Task: estimate the ML-r²SCAN on a learned potential's paths result for Sc diffusing interstitially in Mn₂Sc₄HfSi₃B₄ (P4mm, No. 99) (path: the easiest).
Answer: migration barrier 0.97 eV

Q: What does ML-r²SCAN on a learned potential's paths give for La diffusing interstitially in InLaN₂ (I4̄2d, No. 122) (ion charge: 3, path: the easiest)?
A: The migration barrier is 1.03 eV.

Task: estimate the ML-r²SCAN on a learned potential's paths result for O vacancy diffusion in Ca₄SrO₅ (C2/m, No. 12) (ion charge: 2, path: the easiest).
Answer: migration barrier 1.54 eV

Q: What does ML-r²SCAN on a learned potential's paths give for S diffusing interstitially in Zn₉Mg₃SrS₁₃ (Cmcm, No. 63) (path: the easiest)?
A: The migration barrier is 0.73 eV.

Task: estimate the ML-HSE06 on a learned potential's paths result for Zr vacancy diffusion in TiZrSr₂O₆ (I4/m, No. 87) (ion charge: 2, path: the easiest).
Answer: migration barrier 3.10 eV

Q: What does ML-r²SCAN+rVV10 on a learned potential's paths give for S diffusing interstitially in GeS₂ (R3m, No. 160) (path: the easiest)?
A: The migration barrier is 0.54 eV.

Q: What does ML-r²SCAN on a learned potential's paths give for N migration by the vacancy mechanism in In3B9N8 (I4mm) (path: the easiest)?
A: The migration barrier is 2.26 eV.

Task: estimate the ML-r²SCAN on a learned potential's paths result for Li migration by the vacancy mechanism in LiTlMg6O8 (Fm-3m) (charge: 1, path: the easiest).
Answer: migration barrier 1.12 eV

Q: What does ML-r²SCAN on a learned potential's paths give for O migration by the vacancy mechanism in LaInO3 (Pnma) (charge: -2, path: the easiest)?
A: The migration barrier is 0.50 eV.

Q: What does ML-r²SCAN+rVV10 on a learned potential's paths give for S migration by the interstitial mechanism in Ge2S3 (Pnma) (path: the easiest)?
A: The migration barrier is 0.45 eV.

Task: estimate the ML-HSE06 on a learned potential's paths result for Br vacancy diffusion in MgBrCl (R3c, No. 161) (ion charge: -1, path: the easiest).
Answer: migration barrier 0.77 eV

Q: What does ML-HSE06 on a learned potential's paths give for Pb vacancy diffusion in Bi₂PbO₆ (P3̄1m, No. 162) (ion charge: 2, path: the easiest)?
A: The migration barrier is 2.49 eV.

Task: estimate the ML-r²SCAN on a learned potential's paths result for K migration by the vacancy mechanism in Rb4KNp3O12 (Im-3m) (charge: 3, path: the easiest).
Answer: migration barrier 2.14 eV

Q: What does ML-r²SCAN+rVV10 on a learned potential's paths give for Y migration by the interstitial mechanism in YBi2TaO7 (P21/c) (charge: 2, path: the easiest)?
A: The migration barrier is 1.75 eV.

Task: estimate the ML-r²SCAN on a learned potential's paths result for Sc diffusing interstitially in Cu₆Sc₅Ge₂S₆ (I4̄m2, No. 119) (path: the easiest).
Answer: migration barrier 1.46 eV

Q: What does ML-HSE06 on a learned potential's paths give for Te migration by the interstitial mechanism in TbAgTe2 (P-4m2) (path: the easiest)?
A: The migration barrier is 0.31 eV.